Estimates, from a fitted model

# ML-estimated lattice constant a [Å]; ML-estimated θ_D [kelvin]; ML-estimated modulus of rigidity [gigapascals]
Nb0.05Ta0.95C (Fm-3m) | 4.586 599 220
V2P0.75Se0.25C (P63/mmc) | 3.197 646 130
Ge3Pd (Pm-3n) | 6.88 297 39
CoSbPd2 (I4/mmm) | 4.728 256 46
Co3Sn1.33In0.67S2 (R-3m) | 5.288 342 58
Co0.94Sn0.06 (Fm-3m) | 6.231 421 76
Cs2NaEuI6 (Fm-3m) | 12.31 104 6.0
CsRb2GdP2O8 (P-3m1) | 6.083 311 26